{"compound": "orthorhombic Sr2Hf2MgSb2O10", "space_group": "I222", "method": "ML-r2SCAN", "conduction-band Fröhlich electron–phonon coupling constant": 3.03}
{"compound": "hexagonal La6InGa2Si6Ge3", "space_group": "P-6m2", "method": "ML-r2SCAN", "S-wave velocity V_S [km s⁻¹]": 2.48}